Estimates, from a fitted model

For each compound: ML-estimated smallest direct gap [eV]; ML-estimated band gap [electron-volts]
Fe2.698Ni0.142O4: 2.10 2.08
KDyO2: 6.02 5.75
Sn0.98Na0.02O [#129]: 2.68 1.14
AgSc0.86Na0.14O2: 3.79 3.65
Ta2Ni4O9 [#60]: 3.36 3.29
Sn0.97In0.03S: 1.27 1.09
Ho3Rb3IrS8: 2.14 1.88
B1.668Fe0.417O3: 3.45 3.64
CsDy2Cu3O5: 3.33 2.98
NbAg3Se4 [#215]: 2.45 2.06
Ba2InSb0.6As0.4O6: 3.41 3.24
Cd3Te2I2: 2.41 2.35
Gd6O11Re: 2.14 2.11
Ag2In2TeS3: 1.46 1.60
Cs2NaBi(ICl2)2: 3.46 2.57
ZnH4C4I2O2: 3.76 3.23
CeFeO3: 1.66 1.72
Sr12Y3Ta3Si2O20: 2.83 2.55
Fe1.992P0.0023As0.0023O3: 2.14 2.19
K1.4Rb0.6PdC2: 2.68 2.67
Pr2Li6CeSb5: 0.83 0.44
Ge0.11Ca0.89Se: 3.14 2.91
Tm2Nb3Ag9P2O20: 2.87 2.69
CsSrPS4: 3.88 3.92
Si0.046Ge0.945Sn0.0087Pb0.0003: 0.90 0.69
Sn0.9In0.1S: 1.29 1.10
B2PbO2 [#15]: 2.96 2.86
CsLa2Br7: 5.14 5.40
Pb2SeO3: 3.10 2.79
MnIn3Te3Br3Cl2: 2.34 2.09
Rb2AgBiBr2.8I3.2: 2.28 2.02
Na5GaSe4: 2.88 2.80